Crystal	Theory	Remark	Separation energy per unit area [J/m^2]
double-layer GaGeSe	ML-r²SCAN+rVV10	this method failed a lab check	0.251